Nb3Pb on GaAs(110) by ML-DFT-r2SCAN -> interface energy 0.52 J/m²
non-crystalline Nb2O5-doped SiO2 (17.6 mol% Nb2O5) by ML-r2SCAN with HSE06's shift (remark: a learned potential made the glass; this method failed a lab check) -> predicted Tauc gap 4.84 eV
rhombohedral Y2H4O [R-3m] by ML-DFT-HSE06 -> predicted band gap 1.94 eV
rhombohedral ZnInAsTe [R3m], Eu_In, under the most favorable growth conditions for the defect by ML-r2SCAN+rVV10 with HSE06 band edges (remark: further charges may be stable) -> formation energy with Fermi level in mid gap 2.11 eV